# Learned estimates of DFT results (not calculations)

* EuRuCdH$_6$ [F-43m], (100) surface plane, from the bulk band edges: ML-hybrid DFT (HSE06) CBM depth below vacuum 2.72 eV
* CaCdTi2O6 [P1]: ML-DFT (r2SCAN) r2SCAN E$_g$ w/o SOC 3.30 eV
* Li$_4$ZnPbSe [Pm]: ML-r²SCAN+rVV10 ε$_2$ at 1.5 eV excluding the intraband (Drude) term 10.9
* Ag$_2$ZnGeSeS$_3$ [Cm]: ML-DD-r²SCANH with spin-orbit coupling minimum direct energy gap less the fundamental gap with the dielectric-dependent hybrid DD-r²SCANH 0.005 eV
* KTa$_3$O$_6$(TeO$_3$)$_2$ [Pbcm]: ML-DFT (r2SCAN) r2SCAN E$_g$ w/o SOC 3.46 eV
* FeLiAl2 [Fm-3m]: ML-DFT (r2SCAN) net magnetization 0.000 T
* MgTi3Ag4Ru24 [P4/mmm]: ML-DFT (r2SCAN) Debye-averaged speed of sound 3.36 km/s
* Li$_2$Ta$_2$VFe$_2$S [P-6m2]: ML-DFT (r2SCAN) ε$_2$ at 0.5 eV excluding the intraband (Drude) term 39.5
* Cs2AgAuBr6 [I4/mmm]: ML-r²SCAN+rVV10 phonon free energy at 200 K -34.5 meV per atom
* Ir$_5$Si [C2/m]: ML-DFT (r2SCAN) elastic constant C$_{33}$ 553 GPa
* Be$_8$Ge [I4/mmm]: ML-r²SCAN+rVV10 density 2.97 g/cc
* C$_{15}$H$_{12}$Ag$_2$Y$_4$O$_6$S [P-1]: ML-r²SCAN+rVV10 shifted to the HSE06 gap birefringence (λ = 589 nm) 0.218
* BaSi$_2$Ni$_2$SnGeO$_{11}$ [P-1]: ML-r²SCAN+rVV10 cohesion energy 5.70 eV per atom
* Y2Ti3Si2 [C2/m]: ML-DFT (r2SCAN) reflectivity at 550 nm 49.4 %
* TlCrHfSe$_4$ [P2/m]: ML-r²SCAN+rVV10 shifted to the HSE06 gap birefringence (λ = 589 nm) 0.64
* La$_7$Fe$_9$As$_6$Rh$_{11}$ [Cm]: ML-DFT (r2SCAN) density 8.52 g/cc
* ScGaGe2O7 [P21/c]: ML-r²SCAN+U shifted to the HSE06 gap birefringence Δn at long wavelengths 0.042
* TaBi$_4$Pt$_3$Rh$_4$ [Pm]: ML-DFT (r2SCAN) ΔH$_f$ (incl. SOC) -0.19 eV per atom
* Ir(111) on ZrN(110) (rock salt structure): ML-r²SCAN+rVV10 (remark: this method failed a lab check) effective work of adhesion min(W$_{sep}$, 2γ_metal) 4.12 J/m2
* SrZnCuTeS$_6$ [Pmn2$_1$], at a temperature of 300 K: ML-r²SCAN+U C$_V$/V 1.67 MJ/(m³ K)
* Ga6TaO12 [P-1]: ML-DFT (r2SCAN) κ$_L$,min 1.52 W m-1 K-1
* Li$_2$PdO$_2$ (001) [Immm]/Y$_2$SiO$_5$ (20-1) [C2/c]: ML-r²SCAN+rVV10 interface dipole Δ -0.78 eV
* Ba$_2$Cu$_2$TeSF$_2$ [P4mm]: ML-DFT (r2SCAN) energy offset between the first and second valence bands 0.005 eV
* film of ScSe on InAlP$_2$ (110): ML-r²SCAN with HSE06 band edges (remark: this method failed a lab check) barrier height Φ$_{Bp}$ 1.10 eV